ML-r²SCAN predicts that a (20-25)-oriented LiCa2Cd3 surface (R-3m) has a surface energy of 0.7 J/m2.

ML-r2SCAN+U gives AsMnPO6 (Pm) an electron effective mass of 2.2 m_e.

ML-r2SCAN+rVV10 predicts that a-Si6Te94 (at.%) (remark: a learned potential made the glass) has a Young's modulus of 18 GPa.

ML-GGA-PBEsol predicts that the (010) surface of NbWO4 (Cmmm) has a surface energy of 0.9 J/m2.